Machine-learning estimates, not calculations

When a cubic CsBr(110)/orthorhombic Ta3N5(001) stack is calculated with ML-estimated r²SCAN+rVV10, the work of interfacial separation is 0.58 J m⁻².
We ran ML-estimated r²SCAN+rVV10 on Fm-3m SrO(100) on Cmcm Sr3Sn2O7(100) and found that its work of interfacial separation is 0.62 J m⁻².
We ran ML-estimated r²SCAN+rVV10 on the Ti(0001)/Y2SiO5(001) interface (remark: this method failed a lab check: a work of adhesion's change between two substrates) and found that its work of separation (WoS) is 1.81 J m⁻².
When a hexagonal TiSe(10-10)/tetragonal Mo5Ge3(110) stack is calculated with ML-estimated r²SCAN+rVV10, the work of interfacial separation is 2.32 J m⁻².
When a cubic CuI(110)/cubic Ca3BiN(110) stack is calculated with ML-estimated r²SCAN+rVV10, the work of interfacial separation is 0.59 J m⁻².
When a L12 Ni3Si(111)/rhombohedral RbSmS2(0001) stack is calculated with ML-estimated r²SCAN+rVV10 (remark: this method failed a lab check: work of separation), the work of interfacial separation is 0.4 J m⁻².
When a fcc Pb(110)/tetragonal Nb5Si3(100) stack is calculated with ML-estimated r²SCAN+rVV10, the work of interfacial separation is 2.28 J m⁻².
When Pm-3m RuAl(110) on Imma BaAg2(121) is calculated with ML-estimated r²SCAN+rVV10, the work of interfacial separation is 2.04 J m⁻².